Ru$_3$Ti/a-SiO$_2$ gate stack / ML-DFT (r2SCAN) (remark: a learned potential made the glass; this method failed a lab check) / eWF 4.22 eV
As$_2$AuO$_8$Te in P-1 / ML-DFT (r2SCAN) / valence-band hole effective mass 5.2 m₀